{"compound": "InCu₂O₄", "space_group": "C2/c", "system": "point defect V(O)⁰", "method": "ML-r2SCAN meta-GGA", "net magnetic moment of the vacancy supercell relative to the pristine supercell [μB]": 0.003}
{"compound": "KLiCuTaS₄", "space_group": "Ama2", "system": "point defect V(Li)⁰", "method": "ML-r2SCAN meta-GGA", "net magnetic moment of the vacancy supercell relative to the pristine supercell [μB]": 0.572}
{"compound": "Ni3SbSe6", "space_group": "P21/m", "system": "neutral Se vacancy", "method": "ML-r2SCAN+rVV10", "net magnetic moment of the vacancy supercell relative to the pristine supercell [μB]": 0.008}
{"compound": "MoS3", "space_group": "P-1", "system": "neutral Mo vacancy", "method": "ML-r2SCAN+rVV10", "net magnetic moment of the vacancy supercell relative to the pristine supercell [μB]": 0.003}
{"compound": "V₂TaN", "space_group": "P6₃/mmc", "system": "point defect Vac(N)⁰", "method": "ML-r2SCAN meta-GGA", "net magnetic moment of the vacancy supercell relative to the pristine supercell [μB]": -0.001}
{"compound": "Cd2HfSnO6", "space_group": "P21/c", "system": "neutral O vacancy", "method": "ML-r2SCAN meta-GGA", "net magnetic moment of the vacancy supercell relative to the pristine supercell [μB]": -0.001}
{"compound": "LaPtCd₂", "space_group": "Cmcm", "system": "point defect V(La)⁰", "method": "ML-r2SCAN meta-GGA", "net magnetic moment of the vacancy supercell relative to the pristine supercell [μB]": -0.001}
{"compound": "Mg₅Zn₄Cd₃Te₁₂", "space_group": "P1", "system": "point defect V(Te)⁰", "method": "ML-r2SCAN+rVV10", "net magnetic moment of the vacancy supercell relative to the pristine supercell [μB]": -0.001}
{"compound": "V₄AlC₃", "space_group": "P6₃/mmc", "system": "point defect Vac(C)⁰", "method": "ML-r2SCAN meta-GGA", "net magnetic moment of the vacancy supercell relative to the pristine supercell [μB]": 0.002}
{"compound": "MnIn₃Al₄", "space_group": "P4/mmm", "system": "point defect V(Mn)⁰", "method": "ML-r2SCAN meta-GGA", "net magnetic moment of the vacancy supercell relative to the pristine supercell [μB]": 2.527}
{"compound": "Co₄Si₃", "space_group": "P2₁/m", "system": "point defect V(Si)⁰", "method": "ML-r2SCAN meta-GGA", "net magnetic moment of the vacancy supercell relative to the pristine supercell [μB]": 1.329}
{"compound": "Ho6GePbS11", "space_group": "Immm", "system": "neutral S vacancy", "method": "ML-HSE06+D3", "remark": "4f moments left out", "net magnetic moment of the vacancy supercell relative to the pristine supercell [μB]": -0.001}
{"compound": "Cs₂PaTaO₆", "space_group": "Fm3̄m", "system": "point defect V(O)⁰", "method": "ML-r2SCAN meta-GGA", "net magnetic moment of the vacancy supercell relative to the pristine supercell [μB]": 0.009}
{"compound": "MgNi₃H₆", "space_group": "R3̄m", "system": "point defect V(Ni)⁰", "method": "ML-r2SCAN meta-GGA", "net magnetic moment of the vacancy supercell relative to the pristine supercell [μB]": 0.008}
{"compound": "AuScTe₃", "space_group": "P2/m", "system": "point defect V(Au)⁰", "method": "ML-DFT-LDA", "net magnetic moment of the vacancy supercell relative to the pristine supercell [μB]": 0.000}
{"compound": "NiMgZn₂", "space_group": "P4/mmm", "system": "point defect V(Ni)⁰", "method": "ML-r2SCAN meta-GGA", "net magnetic moment of the vacancy supercell relative to the pristine supercell [μB]": -0.002}
{"compound": "magnesium scandium sulfide (MgSc₂S₄)", "space_group": "Cm", "system": "point defect V(Sc)⁰", "method": "ML-r2SCAN+rVV10", "net magnetic moment of the vacancy supercell relative to the pristine supercell [μB]": 0.965}
{"compound": "LaCaRh", "space_group": "Pmmn", "system": "point defect V(La)⁰", "method": "ML-r2SCAN meta-GGA", "net magnetic moment of the vacancy supercell relative to the pristine supercell [μB]": 0.001}
{"compound": "Sc₆GaSb₃S₂", "space_group": "C2/m", "system": "point defect V(Ga)⁰", "method": "ML-r2SCAN+rVV10", "net magnetic moment of the vacancy supercell relative to the pristine supercell [μB]": 0.005}
{"compound": "Na2CH", "space_group": "R-3m", "system": "neutral H vacancy", "method": "ML-r2SCAN meta-GGA", "net magnetic moment of the vacancy supercell relative to the pristine supercell [μB]": 0.863}
{"compound": "Zr₂SbN₂", "space_group": "P6₃/mmc", "system": "point defect V(N)⁰", "method": "ML-r2SCAN meta-GGA", "net magnetic moment of the vacancy supercell relative to the pristine supercell [μB]": 0.000}
{"compound": "RaMoS₄", "space_group": "I4₁/a", "system": "point defect V(S)⁰", "method": "ML-r2SCAN meta-GGA", "net magnetic moment of the vacancy supercell relative to the pristine supercell [μB]": 0.000}
{"compound": "Sb₃PS₆", "space_group": "Pmc2₁", "system": "point defect V(P)⁰", "method": "ML-r2SCAN+rVV10", "net magnetic moment of the vacancy supercell relative to the pristine supercell [μB]": 0.991}
{"compound": "SrNi2(AsO4)2", "space_group": "I41cd", "system": "neutral O vacancy", "method": "ML-r2SCAN+U", "net magnetic moment of the vacancy supercell relative to the pristine supercell [μB]": -0.001}